crystal; method; remark; predicted E_g (Tauc) [eV]
AlWOxNy glass (Al:W = 55:45, O:N = 21:79); ML-r²SCAN with HSE06's shift; "a learned potential made the glass; this method failed a lab check"; 3.1
Hf0.49Nb0.27Si0.14B0.1O2.085 glass; ML-r²SCAN with HSE06's shift; "a learned potential made the glass; this method failed a lab check"; 4.5
amorphous In63Ge31Sn6 oxide; ML-r²SCAN with HSE06's shift; "a learned potential made the glass; this method failed a lab check"; 2.5
LaHfAlSiOxNy glass (La:Hf:Al:Si = 64:13:13:10, O:N = 55:45); ML-r²SCAN with HSE06's shift; "a learned potential made the glass; this method failed a lab check"; 3.2
amorphous Si65Na27B8 oxide; ML-r²SCAN with HSE06's shift; "a learned potential made the glass; this method failed a lab check"; 6.3
Ga14S25Se61 glass; ML-r²SCAN with HSE06's shift; "a learned potential made the glass; this method failed a lab check"; 1.5
amorphous Ti88B12 oxide; ML-r²SCAN with HSE06's shift; "a learned potential made the glass; this method failed a lab check"; 4.0
Ge0.6Al0.15Si0.15W0.1O2.025 glass; ML-r²SCAN with HSE06's shift; "a learned potential made the glass; this method failed a lab check"; 4.8
Si0.69Y0.22B0.09O1.845 glass; ML-r²SCAN with HSE06's shift; "a learned potential made the glass; this method failed a lab check"; 6.7
Si0.56B0.26La0.09Y0.09O1.78 glass; ML-r²SCAN with HSE06's shift; "a learned potential made the glass; this method failed a lab check"; 6.7
Te0.68Y0.3Al0.02O1.84 glass; ML-r²SCAN with HSE06's shift; "a learned potential made the glass; this method failed a lab check"; 3.8
Zr0.34Si0.29Ta0.27Al0.1O2.085 glass; ML-r²SCAN with HSE06's shift; "a learned potential made the glass; this method failed a lab check"; 5.1